Learned estimates of DFT results for known or invented materials (not first-principles results).

[an ML model of a dielectric-dependent hybrid + spin-orbit coupling] Sr0.5Pb0.5HfO3/NaTa0.5Sb0.5O3 on PrScO3(001) (remark: this method failed a lab check): hole barrier from the first layer into the second = 1.19 eV
[an ML model of a dielectric-dependent hybrid + spin-orbit coupling] KSb0.75Ta0.25O3/KTaO3 heterojunction (substrate: AgTa0.75Sb0.25O3(001)) (remark: this method failed a lab check): hole barrier from the first layer into the second = -0.33 eV
[an ML model of a dielectric-dependent hybrid + spin-orbit coupling] β-Ga2O3/β-Al0.25In0.5Ga1.25O3 heterojunction (substrate: β-Al0.75In0.5Ga0.75O3(−201)) (remark: this method failed a lab check): hole barrier from the first layer into the second = -0.27 eV
[an ML model of a dielectric-dependent hybrid + spin-orbit coupling] β-AlGa0.75In0.25O3/β-AlGa0.5In0.5O3 heterojunction (substrate: β-Al1.25In0.25Ga0.5O3(001)) (remark: this method failed a lab check): hole barrier from the first layer into the second = -0.21 eV